Machine-learning estimates, not calculations

At the ML-r²SCAN+rVV10 level, Fm-3m Co2MnGe(100) on Pm-3m BaSnO3(100) (remark: this method failed a lab check: work of separation) shows a work of separation (WoS) of 2.96 J/m2.

At the ML-r²SCAN+rVV10 level, WC-type ZrTe(10-10) on tetragonal Ga2AsP(001) [zincblende (100)] (remark: this method failed a lab check: work of separation) shows a work of separation (WoS) of 0.64 J/m2.

According to ML-r²SCAN+rVV10, orthorhombic BaAg2(011) on rhombohedral Zr3O(11-23) has a work of separation (WoS) of 1.92 J/m2.

At the ML-r²SCAN+rVV10 level, tetragonal Y2Ge2O7(001) on tetragonal PtS(101) shows a work of separation (WoS) of 1.18 J/m2.

At the ML-r²SCAN+rVV10 level, I41md NbP(101) on I41/amd Sn(101) shows a work of separation (WoS) of 1.96 J/m2.

At the ML-r²SCAN+rVV10 level, orthorhombic Pd3Te2(010) on orthorhombic Sb2S3(101) (remark: this method failed a lab check: work of separation) shows a work of separation (WoS) of 0.81 J/m2.

According to ML-r²SCAN+rVV10, monoclinic TaSb2(10-1) on orthorhombic ZrGe2(010) has a work of separation (WoS) of 1.61 J/m2.

According to ML-r²SCAN+rVV10, cubic SrO(100) on rhombohedral NaLuS2(10-14) has a work of separation (WoS) of 0.61 J/m2.

At the ML-r²SCAN+rVV10 level, cubic AlAs(111)B on cubic Si(111) shows a work of separation (WoS) of 2.13 J/m2.

According to ML-r²SCAN+rVV10, Fm-3m Au(110) on Pnma Nb2C(011) has a work of separation (WoS) of 3.07 J/m2.

At the ML-r²SCAN+rVV10 level, hexagonal NiAs(10-10) on face-centered cubic Th(111) shows a work of separation (WoS) of 3.12 J/m2.

According to ML-r²SCAN+rVV10, hexagonal Sr(0001) on Co2Si-type Ni2Ge(101) has a work of separation (WoS) of 2.14 J/m2.

According to ML-r²SCAN+rVV10, hexagonal LaGa2(0001) on cubic HfO2(111) (remark: this method failed a lab check: work of separation) has a work of separation (WoS) of 1.4 J/m2.

At the ML-r²SCAN+rVV10 level, orthorhombic TlF3(101) on tetragonal Ba3SiO5(001) shows a work of separation (WoS) of 1.83 J/m2.

At the ML-r²SCAN+rVV10 level, C11b TaNi2(001) on hexagonal Ti2AlC(0001) shows a work of separation (WoS) of 4.92 J/m2.

At the ML-r²SCAN+rVV10 level, tetragonal CdSnP2(100) on cubic CaS(100) shows a work of separation (WoS) of 0.38 J/m2.

According to ML-r²SCAN+rVV10, rhombohedral CaGa2As2(10-14) on orthorhombic Cu2ZnSiS4(110) has a work of separation (WoS) of 0.51 J/m2.

According to ML-r²SCAN+rVV10, Pm-3m RbCaF3(100) on P63mc CdS(11-20) has a work of separation (WoS) of 0.44 J/m2.

At the ML-r²SCAN+rVV10 level, tetragonal Ta5Si3(101) on monoclinic MoO2(010) shows a work of separation (WoS) of 2.66 J/m2.

According to ML-r²SCAN+rVV10, tetragonal Ba2HfS4(110) on rhombohedral KErS2(0001) has a work of separation (WoS) of 0.26 J/m2.

According to ML-r²SCAN+rVV10, tetragonal HfH2(101) on tetragonal Y2BiO2(001) has a work of separation (WoS) of 1.72 J/m2.

According to ML-r²SCAN+rVV10, tetragonal CuAu(110) on cubic ScPt3(110) has a work of separation (WoS) of 3.51 J/m2.

According to ML-r²SCAN+rVV10, hexagonal Ta5N6(0001) on trigonal Ti3O(0001) has a work of separation (WoS) of 3.13 J/m2.

According to ML-r²SCAN+rVV10, face-centered cubic Pd(110) on H-phase Ti2AlN(10-10) has a work of separation (WoS) of 3.66 J/m2.